Machine-learning estimates, not calculations

ML-estimated r²SCAN+rVV10 predicts that the V2GaC(0001)/BaMg2P2(10-11) interface (remark: this method failed a lab check: work of separation) has an ideal work of separation of 1.87 J/m².
ML-estimated r²SCAN+rVV10 gives the Na2Te(110)/B6P(10-11) interface an ideal work of separation of 1.16 J/m².
ML-estimated r²SCAN+rVV10 predicts that a CoAl(110)/C-terminated W2C(110) (ζ-Fe2N type) stack (remark: this method has passed no lab check, and failed one on pairs that react) has an ideal work of separation of 3.23 J/m².
ML-estimated r²SCAN+rVV10 predicts that the Ta5N6(10-10)/Bi2TeO6(010) interface (remark: this method failed a lab check: work of separation) has an ideal work of separation of 4.53 J/m².
ML-estimated r²SCAN+rVV10 gives Fm-3m VN(100) on Pm-3m ScAl3(100) an ideal work of separation of 2.48 J/m².
ML-estimated r²SCAN+rVV10 gives the ScPdSb(100)/CsBr(100) interface an ideal work of separation of 0.68 J/m².
ML-estimated r²SCAN+rVV10 predicts that the ZrTe(10-11)/LaZn(110) interface has an ideal work of separation of 2.19 J/m².
ML-estimated r²SCAN+rVV10 gives R-3m TlBiS2(0001) on P63/mmc MoS2(0001) an ideal work of separation of 0.24 J/m².
ML-estimated r²SCAN+rVV10 predicts that the Ti5Si3(10-10)/MnIr(110) interface has an ideal work of separation of 4.62 J/m².
ML-estimated r²SCAN+rVV10 gives the Tb(10-10)/Nd2O3(01-11) interface (remark: this method failed a lab check: work of separation) an ideal work of separation of 1.74 J/m².
ML-estimated r²SCAN+rVV10 gives Pm-3m FeCo(110) on P63/mmc NiSb(10-11) an ideal work of separation of 2.92 J/m².
ML-estimated r²SCAN+rVV10 gives the Sr3V2O8(01-12)/ZnPtF6(01-12) interface an ideal work of separation of 0.86 J/m².
ML-estimated r²SCAN+rVV10 predicts that the HfMo2(111)/Ta(110) interface has an ideal work of separation of 5.72 J/m².
ML-estimated r²SCAN+rVV10 gives the NiAl(110)/Nb6C5(110) interface an ideal work of separation of 3.08 J/m².
ML-estimated r²SCAN+rVV10 predicts that the rock-salt NbN(100)/Li(111) interface has an ideal work of separation of 1.8 J/m².
ML-estimated r²SCAN+rVV10 predicts that Pm-3m KHgF3(100) on Pm-3m BaSnO3(100) has an ideal work of separation of 1.78 J/m².
ML-estimated r²SCAN+rVV10 gives the Ca3WO6(001)/hexagonal CuAlO2(10-10) interface an ideal work of separation of 0.76 J/m².
ML-estimated r²SCAN+rVV10 predicts that P213 RuSi(110) on Fm-3m RbH(110) has an ideal work of separation of 1.06 J/m².
ML-estimated r²SCAN+rVV10 gives Pbam Y4C5(100) on I4/mmm Pr2O2Te(101) (remark: this method failed a lab check: work of separation) an ideal work of separation of 1.11 J/m².
ML-estimated r²SCAN+rVV10 predicts that Fm-3m Al(100) on P-6m2 NbN(10-10) has an ideal work of separation of 2.99 J/m².
ML-estimated r²SCAN+rVV10 gives the SrBi2Ta2O9(100)/Cu2ZnSnS4(100) interface an ideal work of separation of 0.92 J/m².
ML-estimated r²SCAN+rVV10 gives the Pd(111)/ZrMo2(110) interface an ideal work of separation of 5.14 J/m².
ML-estimated r²SCAN+rVV10 gives Ti(0001) on InTaO4(010) (wolframite structure) (remark: this method failed a lab check: a work of adhesion's change between two substrates) an ideal work of separation of 3.83 J/m².
ML-estimated r²SCAN+rVV10 predicts that the TiGa3(112)/NbB2(11-20) interface has an ideal work of separation of 3.29 J/m².
ML-estimated r²SCAN+rVV10 gives the ThIr5(0001)/Ir(111) interface an ideal work of separation of 5.54 J/m².
ML-estimated r²SCAN+rVV10 gives the Zr2Si(101)/YBO3(100) interface (remark: this method failed a lab check: work of separation) an ideal work of separation of 1.76 J/m².
ML-estimated r²SCAN+rVV10 predicts that P63/mmc Cd(10-11) on Fd-3m YPt2(110) has an ideal work of separation of 2.58 J/m².
ML-estimated r²SCAN+rVV10 predicts that the Pd3Sn(100)/TiSi(110) interface has an ideal work of separation of 3.52 J/m².
ML-estimated r²SCAN+rVV10 gives the W5Si3(110)/Zr(10-10) interface an ideal work of separation of 4.39 J/m².
ML-estimated r²SCAN+rVV10 gives F-43m AlAs(111)A on P-3m1 CaMg2Bi2(0001) an ideal work of separation of 1.06 J/m².
ML-estimated r²SCAN+rVV10 predicts that P4/mmm TaRu(101) on P-3m1 SiTe2(01-11) has an ideal work of separation of 2.99 J/m².
ML-estimated r²SCAN+rVV10 gives the TaMoN(001)/Pd7Se2(001) interface an ideal work of separation of 1.82 J/m².